README: all listed values are machine-learned estimates of what the stated method would give and should not be cited as calculations or measurements. Some random noise has been added.

Note on the nearest-neighbour pair of C on the O sublattice and the Ti_i defect in HfSiO4 (I41/amd): pair dissociation energy (energy needed to split the neutral pair into isolated neutral defects) with surrogate HSE06 is about 6.48 eV.
For the nearest-neighbour pair of one vanadium atom adsorbed on the sheet and one H atom adsorbed on the sheet in monolayer WSe2, the pairing energy (isolated neutral defects minus neutral pair, positive if bound) at the surrogate HSE06 level of theory is about 1.2 eV.
If surrogate HSE06 is used for the nearest-neighbour configuration of Fe occupying one Hf site and a vacancy on the Hf sublattice in hafnon, HfSiO4, the resulting binding energy (energy released when two neutral defects form a neutral pair) is 1.04 eV.
Turning to P on the Ga sublattice next to substitutional Br on the N site in wurtzite GaN (remark: all defects neutral), the surrogate HSE06 defect-pair binding energy amounts to 0.0 eV.
Note on Cu at an interstitial site with the S_Se substitutional defect as its nearest neighbour in zinc-blende ZnSe: complex binding energy (sum of the two neutral formation energies minus that of the neutral pair) with surrogate HSE06 is about 0.56 eV.
Our surrogate HSE06 estimate of the binding energy for a complex of substitutional Ti on the Si site and a single Co interstitial at nearest-neighbour separation in 3C-SiC (remark: all defects neutral) is about 1.0 eV.
The table lists the surrogate HSE06 binding energy (cost of moving the two defects far apart, all species neutral) for one Sb atom in place of a host C atom and an extra Zr atom between lattice sites side by side in SiC (P63mc) as 0.7 eV.
The value we adopt for the surrogate HSE06 binding energy (neutral pair relative to its separate neutral parts, positive if bound) of the 1NN complex of Ge occupying one C site with Be on a host lattice site in diamond is 2.6 eV.
Evaluating the defect-pair binding energy (all species neutral, positive for attraction) for the Te_P substitutional defect and the Be-on-In substitution in adjacent positions in the zinc-blende InP lattice with surrogate HSE06 gives 1.8 eV.
Within the surrogate HSE06 approximation, the defect-pair binding energy (all species neutral, positive for attraction) for a complex of the Fe_i defect and substitutional Ta on the Zn site at nearest-neighbour separation in ZnS (F-43m) takes the value 2.34 eV.
Density functional theory with surrogate HSE06 puts the complex binding energy (sum of the two neutral formation energies minus that of the neutral pair) for the first-neighbour pair formed by Mg occupying one Si site and a single H interstitial in β-Si3N4 at 4.4 eV.
For the nearest-neighbour pair of the Cu_i defect and Si occupying one Ga site in zinc-blende GaP, the surrogate HSE06 association energy (energy released on pairing, with all species neutral) is about 0.0 eV.
For the pairwise binding energy for interstitial Hf trapped at a vacancy on the O sublattice in MgO (remark: all defects neutral), the surrogate HSE06 value is 3.28 eV.
Property: pair stabilization energy (energy saved by combining two neutral defects into a neutral complex); system: Ni at an interstitial site in the first coordination shell of one F atom in place of a host N atom in bulk hexagonal BN; surrogate HSE06 value: about 4.1 eV.
For an interstitial Li atom next to interstitial B in GaN (P63mc) (remark: all defects neutral), the surrogate HSE06 defect-pair binding energy is about 1.0 eV.
In this work, the pair binding energy (energy of the isolated neutral defects minus that of the neutral pair) for tetragonal SrTiO3 containing Zn occupying one Ti site and one Zr atom in place of a host Sr atom as nearest neighbours at the surrogate HSE06 level is 4.2 eV.
The surrogate HSE06 value of the pairing energy (isolated neutral defects minus neutral pair, positive if bound) for zinc-blende ZnSe containing substitutional As on the Zn site and the Co_i defect as nearest neighbours is 2.6 eV.
